Approximate values: calculated results with some random noise added.

With approximate DFT-HSE06, the (0/+) thermodynamic transition level above the valence band edge for the (Mn_Ga–Li_Ga) defect complex in α-GaN is about 0.69 eV.
If approximate PBE0 is used for interstitial F in InGaZnO4 (P2/m, an ordered alloy) (remark: F_i(+1) can rearrange into a lower defect; F_i can rearrange into a lower defect), the resulting (+/2+) thermodynamic transition level above the valence band edge is 0.18 eV.
Turning to the (V_Ga–F_N) defect complex in wurtzite GaN, the approximate DFT-HSE06 (0/+) thermodynamic transition level above the valence band edge amounts to 1.15 eV.
Here the (3-/-) thermodynamic transition level above the valence band edge for the (H_i–V_O) defect complex in bromellite (BeO) is given by approximate DFT-HSE06 as about 8.24 eV.
Based on approximate DFT-HSE06, the (3-/-) thermodynamic transition level above the valence band edge for the (O_i–Si_La) defect complex in A-La2O3 (remark: the host may rearrange around Si_La–O_i(-3)) is estimated at about 5.06 eV.
The (2-/-) thermodynamic transition level above the valence band edge obtained with approximate DFT-HSE06 for the (V_Mo–Ti_Mo) defect complex in 2H-MoS2 is about 0.65 eV.
